Properties predicted by machine learning for known or invented materials (not simulated directly)

With ML-r2SCAN, we obtain for cupric molybdate (CuMoO4) [P2_1/m, #11] a bulk modulus K of 89 GPa.

With ML-r2SCAN+rVV10, we obtain for Pnma SrY2O4(100) on P-3m1 SnSe2(0001) (remark: this method failed a lab check) a work of separation of 0.4 J m⁻².

Calculations on MoCuBa2O6 [C2, #5] with ML-r2SCAN+U and HSE06 yield a low-frequency dielectric constant of 24.

Calculations on Br solute in Ru at 550 K with ML-r2SCAN yield a GB segregation free energy of -1.6 eV.

Calculations on SiO2(001) [I-42d] covered by monoclinic TaTe2(20-1) with ML-r2SCAN+rVV10 (remark: this method failed a lab check) yield a work of separation of 0.6 J m⁻².

With ML-r2SCAN+rVV10, we obtain for La4As3(10-110) [R-3m, #166] a surface energy γ of 0.8 J m⁻².

Calculations on migration of the Tl vacancy in SnHgTlKTe4 [I222, #23] (ion charge: 1, path: the easiest) with ML-r2SCAN on a learned potential's paths yield a barrier height for migration of 0.9 eV.

Calculations on neutral V(Zr) in AlCoZr [P-62c, #190] (Zr-rich regime) with ML-r2SCAN yield a formation energy of 3.8 eV.

Calculations on amorphous Fe71P6Ta23 with ML-r2SCAN (remark: a learned potential made the glass) yield a formation energy per atom of 0.0 eV atom⁻¹.

Calculations on a dilute Sn impurity in iridium (Ir) [Fm-3m, #225] with ML-r2SCAN yield an enthalpy of dissolution of the solute from its elemental form of 0.6 eV.

Calculations on P21/c La2SiO5(010) on Cmc21 Rb2Se3(010) with ML-r2SCAN+rVV10 with HSE06 band edges yield a valence band offset (La2SiO5 relative to Rb2Se3) of -2.1 eV.

With ML-r2SCAN+rVV10, we obtain for La3BaTe4 [R-3m, #166] a predicted bandgap energy of 0.0 eV.

With ML-r2SCAN+rVV10, we obtain for Sn2InTe3 [P-3m1, #164] a G of 21 GPa.

Calculations on amorphous La68S20Sb12 with ML-r2SCAN+rVV10 (remark: a learned potential made the glass) yield a formation energy per atom of -1.1 eV atom⁻¹.

With ML-r2SCAN+rVV10 with HSE06 band edges, we obtain for single-layer SnSe2 in contact with CuZn(110) (remark: this method failed a lab check) an electron Schottky barrier of 0.3 eV.

Calculations on the Lu5Si3/AlAs(001) contact with ML-r2SCAN yield an interface energy per unit area of 0.0 J m⁻².

With ML-r2SCAN, we obtain for Sn in hcp Co at 850 K a GB segregation free energy of -0.6 eV.

Calculations on Sr3AuI2 [C2/m] with ML-r2SCAN+rVV10 yield a predicted bandgap energy of 0.0 eV.

With ML-r2SCAN, we obtain for SnGaY2Ge [Pmmn, #59] a predicted bandgap energy of 0.0 eV.

Calculations on TaHfBaKO6 [P4/nmm, #129] with ML-r2SCAN+U yield a predicted bandgap energy of 3.2 eV.

With ML-r2SCAN, we obtain for B2AsP [I-42d, #122] (300 K) an isotopically pure lattice thermal conductivity of 275 W/m-K.

With ML-r2SCAN+rVV10 with HSE06 band edges, we obtain for Sb(Te) in Bi2Te2Se [P-62m, #189] (in the growth limit that most favours this defect) (remark: further charges may be stable) a defect formation energy E^f for a mid-gap Fermi level of 0.6 eV.

Calculations on TiTh2AsP3(110) [P4/mbm, #127] with ML-r2SCAN yield an E_vac − E_F of 4.2 eV.

Calculations on K(110) in contact with ZnTiO3(0001) with ML-r2SCAN+rVV10 with HSE06 band edges yield an electron Schottky barrier of 0.7 eV.

With ML-r2SCAN with HSE06 band edges, we obtain for Al(N) in NbMg2LaN4 [Pmn2_1, #31] (remark: further charges may be stable) a trap level E_t − E_v (0/+) of 2.3 eV.

With ML-r2SCAN, we obtain for GaPO2S2 [C2, #5] a G of 21 GPa.

Calculations on amorphous Nb0.76Ta0.12Ti0.12O2.44 with ML-r2SCAN with HSE06's shift (remark: a learned potential made the glass; this method failed a lab check) yield a predicted Tauc band gap of 4.2 eV.

Calculations on NiAl3 [Cmmm] with ML-r2SCAN+rVV10 yield a G of 68 GPa.

Calculations on AuCu3(010) [Pmmn, #59] with ML-r2SCAN yield an E_vac − E_F of 4.7 eV.

With ML-r2SCAN, we obtain for glassy (BaO)0.531(Al2O3)0.235(SnO2)0.136(ZnO)0.099 (remark: a learned potential made the glass) a static k value of 12.

Calculations on amorphous Si0.59Mg0.37Ti0.04OxNy (N/(N+O) = 0.25) with ML-r2SCAN (remark: a learned potential made the glass) yield a formation energy per atom of -2.4 eV atom⁻¹.

With ML-PBEsol, we obtain for CrZrN(210) [Pnma, #62] a surface energy γ of 2.1 J m⁻².